These calculated values have been blurred a little, so none is exact

crystal  symmetry  case  method  remark  result
GeO2  P42/mnm  interstitial cobalt diffusion, rutile, charge +3  approximate r2SCAN  At the highest saddle the closed shell isn't the lowest electronic state; If the spin changes on the way, to 4 unpaired electrons, the barrier in r2SCAN in the smaller cell could be as low as 1.75 eV; If the spin changes on the way, to 2 unpaired electrons, the barrier in r2SCAN could be as low as 1.59 eV; If the spin changes on the way, to 2 unpaired electrons, the barrier in HSE06 could be as low as 1.46 eV  migration enthalpy (along [1 -1 0]) 3.42 eV
4H-SiC  -  P-on-Si substitution next to Ti at a site normally held by Si  approximate HSE06  -  transition level above valence band (+1/0) 2.44 eV
wurtzite AlN  -  complex of C at a N site and a C_N substitution  approximate HSE06  C_N–C_N(+3) may not be converged  complex binding energy for total charge +3 2.7 eV
monoclinic HfO2  -  H at an interstitial site and a single Nb atom replacing Hf on neighbouring sites  approximate HSE06  -  ε(0/-1) above the valence band maximum 4.32 eV
silicon  -  Bi on the Si sublattice adjacent to substitutional Au on the Si site  approximate HSE06  -  binding energy (attraction positive) for Au_Si(-1) + Bi_Si(0) → Au_Si–Bi_Si(-1) 0.9 eV
HfSiO4  I41/amd  Al on Si's site next to a vacancy of O  approximate HSE06  -  charge transition level (+2/+1) below the conduction band minimum 6.68 eV
monoclinic ZrO2  P21/c  Mg in place of one Zr atom paired with Si on the Zr site  approximate HSE06  the host may rearrange around Mg_Zr–Si_Zr(0)  E_C − ε(0/-2) 3.3 eV
anatase TiO2  I41/amd  Mg_Ti-H_i complex  approximate HSE06  the host may rearrange around Mg_Ti–H_i(+2); the host may rearrange around Mg_Ti–H_i(+1)  location of ε(+2/+1) above the valence band edge 0.93 eV